Estimated by a model fitted to DFT

Task: estimate the ML-estimated HSE06 result for a complex of a zinc atom occupying an yttrium site and a H_i interstitial in cubic Y2O3 (Ia-3).
Answer: binding energy of the complex formed via Zn_Y(-1) + H_i(+1) → Zn_Y–H_i(0) 0.91 eV

Task: estimate the estimated HSE06 result for a nearest-neighbor pair of a vacancy on the zirconium site and nitrogen replacing an oxygen atom in monoclinic ZrO2 (P21/c) (remark: shallow levels aren't counted).
Answer: +4/+3 thermodynamic level (from VBM) 0.42 eV

Q: What does ML-predicted HSE06 give for a complex of a Co interstitial and an extra, interstitial K atom in alpha-SnO?
A: The binding energy with pair and constituents neutral is -0.1 eV.

Task: estimate the surrogate HSE06 result for a Ga interstitial next to an O_i interstitial in β-Ga2O3 (remark: shallow levels aren't counted).
Answer: +3/+1 charge-state transition energy above the VBM 1.72 eV